These calculated values have been blurred a little, so none is exact

| Formula | Symmetry | Case | Theory | Remark | Binding energy (positive if they attract) (Al_Hf(0) + La_Hf(0) → Al_Hf–La_Hf(0)) [eV] |
|---|---|---|---|---|---|
| monoclinic hafnium dioxide | P21/c, monoclinic | Al-on-Hf substitution adjacent to a La-on-Hf substitution (Al_{Hf}–La_{Hf}) | approximate HSE06 hybrid DFT | the host may rearrange around Al_Hf–La_Hf(0) | 2.1 |